# Values estimated by a neural network for real and hypothetical materials (not first-principles results)

mercury cadmium sulfide (HgCd2S3) in Cc, substitutional Li impurity at the Hg site by an ML model of the study of a defect (r²SCAN+rVV10, against HSE06's band edges) (remark: further charges may be stable) → E_f(defect) at EF = (EV + EC)/2 for the most favorable chemical potentials 0.36 eV